Estimates for ideal, clean interfaces

I4/mcm Fe2B (101)/C2/c LaNbO4 (110) interface | estimated r²SCAN+rVV10 (remark: this method failed a lab check: work of separation) | W_sep 1.1 J/m²
CuZn (110) bonded to Cu2O (111) | estimated r²SCAN+rVV10 (remark: this method failed a lab check: a work of adhesion's change between two substrates) | W_sep 1.9 J/m²
P6_3/mmc CuS (0001)/R3m MoS2 (0001) interface | estimated r²SCAN+rVV10 (remark: this method failed a lab check: work of separation) | W_sep 0.7 J/m²
Cmcm CrB (111)/I4/mcm Fe2B (101) interface | estimated r²SCAN+rVV10 | W_sep 6 J/m²
Pm-3m BaNbO3 (100)/Pm-3m NbIr3 (100) interface | estimated r²SCAN+rVV10 | W_sep 4.2 J/m²
P-6m2 MoP (0001)/Fm-3m BaF2 (111) interface | estimated r²SCAN+rVV10 (remark: this method failed a lab check: work of separation) | W_sep 0.8 J/m²
Os(0001) on LaGaO3(010) (orthorhombic perovskite structure) | estimated r²SCAN+rVV10 (remark: this method failed a lab check: a work of adhesion's change between two substrates) | W_sep 2.4 J/m²
P63/mmc Ti3AlC2(0001) on Fm-3m Co2FeSi(110) | estimated r²SCAN+rVV10 | W_sep 4.7 J/m²
Pnma Sb2S3(100) on R3c BiAlO3(11-20) | estimated r²SCAN+rVV10 | W_sep 0.6 J/m²
P4/nmm BaHCl(001) on Fm-3m SnF3(100) | estimated r²SCAN+rVV10 | W_sep 0.4 J/m²
Fm-3m CoSi2(111) on Fm-3m DyH2(111) | estimated r²SCAN+rVV10 | W_sep 2.9 J/m²
P63/mmc Dy(10-10) on Pm-3m SrTiO3(100) | estimated r²SCAN+rVV10 (remark: this method failed a lab check: work of separation) | W_sep 2.8 J/m²
La (111) bonded to α-cristobalite-structured SiO2 (111) | estimated r²SCAN+rVV10 (remark: this method failed a lab check: a work of adhesion's change between two substrates) | W_sep 1.8 J/m²
Fddd Ag2SO4(111) on P213 RuSi(110) | estimated r²SCAN+rVV10 | W_sep 1.6 J/m²
R-3m Bi (01-12)/Im-3m Nb (100) interface | estimated r²SCAN+rVV10 | W_sep 3 J/m²
P4/mmm TiAl (001)/Fd-3m SrPd2 (100) interface | estimated r²SCAN+rVV10 | W_sep 3.6 J/m²
Fm-3m Ir (100)/Fm-3m NaCl (100) interface | estimated r²SCAN+rVV10 (remark: this method failed a lab check: work of separation) | W_sep 0.6 J/m²
Pm-3m HoMg (100)/R-3m KErS2 (10-11) interface | estimated r²SCAN+rVV10 (remark: this method failed a lab check: work of separation) | W_sep 1 J/m²
P-3m1 Co2AlSi2 (0001)/Fm-3m BaTe (100) interface | estimated r²SCAN+rVV10 (remark: this method failed a lab check: work of separation) | W_sep 0.7 J/m²
P6_3/mcm Ti5Si3 (10-11)/Fm-3m Rh2P (110) interface | estimated r²SCAN+rVV10 | W_sep 3.9 J/m²
I41md NbP(101) on Pnma Sr2Sn(001) | estimated r²SCAN+rVV10 (remark: this method failed a lab check: work of separation) | W_sep 1.7 J/m²
Ce(111) on Al2O3(11−20) (corundum structure) | estimated r²SCAN+rVV10 (remark: this method failed a lab check: a work of adhesion's change between two substrates) | W_sep 1.8 J/m²
P6/mmm CoSn (10-10)/I4_1/a CaMoO4 (101) interface | estimated r²SCAN+rVV10 (remark: this method failed a lab check: work of separation) | W_sep 0.9 J/m²
P63/mmc Hf2S(0001) on R-3m HgIn(10-14) | estimated r²SCAN+rVV10 | W_sep 2.8 J/m²
Pm-3m LaMg (100)/P-42m AgIn5Se8 (001) interface | estimated r²SCAN+rVV10 (remark: this method failed a lab check: work of separation) | W_sep 3 J/m²
P6_3/mmc Ru (0001)/I-42d CdGeAs2 (110) interface | estimated r²SCAN+rVV10 (remark: this method failed a lab check: work of separation) | W_sep 2.8 J/m²
Pm-3m NiAl (110)/P2/c GdTaO4 (010) interface | estimated r²SCAN+rVV10 (remark: this method failed a lab check: work of separation) | W_sep 0.9 J/m²
I4/mmm In (101)/Pm-3m NbIr3 (100) interface | estimated r²SCAN+rVV10 | W_sep 3.7 J/m²
Pm-3m SrMg (110)/I-42d AgAlS2 (101) interface | estimated r²SCAN+rVV10 (remark: this method failed a lab check: work of separation) | W_sep 1.5 J/m²
R-3m PtCoO2 (0001)/Fddd TiGe2 (010) interface | estimated r²SCAN+rVV10 | W_sep 5.3 J/m²
Fm-3m ThSe(100) on Pnma NiSi(111) | estimated r²SCAN+rVV10 | W_sep 2.4 J/m²
Fm-3m HoAs(100) on F-43m CdS(110) | estimated r²SCAN+rVV10 (remark: this method failed a lab check: work of separation) | W_sep 1 J/m²